Machine-learning estimates, not calculations

compound  space group  case  functional  remark  result
CuAu-I ordered InGaAs2  P-4m2  Mg on Ga's site next to Na on In's site, an ordered alloy  ML-HSE06  -  pairing energy for n-type limit, E_F = E_c (positive = bound) -0.66 eV
monoclinic zirconium oxide  P2_1/c  diffusion of interstitial Ta, singly positive  ML-estimated r2SCAN  -  migration barrier 2.72 eV
hafnium dioxide  Pca2_1  Cr_i-Te_O pair  ML-predicted HSE06  shallow levels aren't counted  (0/-1) CTL above the VBM 4.98 eV
GaAs  F-43m  Y migration by the interstitial mechanism, zinc-blende, charge +1  estimated r2SCAN  -  migration barrier 1.47 eV